Machine-learning estimates, not calculations

TiTe2(0001) (P-3m1) on InGaP2(112) (P-4m2) [zincblende (110)]
functional: ML-predicted r2SCAN+rVV10
remark: this method failed a lab check: work of separation
separation work: 0.26 J m⁻²

Ti2AlN(0001) (P63/mmc) on RbAgO(101) (I4/mmm)
functional: ML-predicted r2SCAN+rVV10
remark: this method failed a lab check: work of separation
separation work: 2.9 J m⁻²

TaN(10-11) (P-62m) on ZnCl2(100) (Pna21)
functional: ML-predicted r2SCAN+rVV10
remark: this method failed a lab check: work of separation
separation work: 1.24 J m⁻²

Pm-3m VIr3(100) on P63/mmc NiSb(10-10)
functional: ML-predicted r2SCAN+rVV10
separation work: 3.2 J m⁻²